1. CaLiMoO6Y (Pc): ML-HSE06 clamped-ion dielectric permittivity ε(∞) 4.2